# Output of a DFT surrogate for materials that may not exist (not first-principles results)

With ML-r2SCAN meta-GGA, we obtain for the (110) orthorhombic CaZnGe<sub>2</sub> surface in #63 a work function Φ of 3.14 eV. Calculations on GaYO3 in R-3 with ML-HSE06+D3 yield a ΔE<sub>f</sub> of -2.84 eV per atom. With ML-r2SCAN meta-GGA, we obtain for antiperovskite Mg<sub>3</sub>BiN (for T = 300 K) a κ<sub>lat</sub> without phonon-isotope scattering of 6.8 W/mK. Calculations on rhombohedral SnSiO<sub>3</sub> in #148 with ML-r2SCAN+rVV10 yield a bulk modulus B<sub>0</sub> of 53 GPa. With ML-r2SCAN+U+rVV10, we obtain for orthorhombic Rb<sub>3</sub>Cr<sub>2</sub>Cl<sub>7</sub> in #19 a predicted bandgap of 1.51 eV. Calculations on HfGe on InAlP2(001) with ML-r2SCAN meta-GGA yield an interface energy per unit area of 0.37 J m-2. With ML-HSE06 hybrid DFT, we obtain for the (01-12) rhombohedral Ca<sub>2</sub>Pd<sub>2</sub>WSeO<sub>12</sub> surface in #167 (from the bulk band edges) an IP of 7.96 eV. With ML-r2SCAN meta-GGA, we obtain for the (10-12) surface of YbCuSi in P63/mmc an E<sub>surf</sub> of 1.20 J m-2.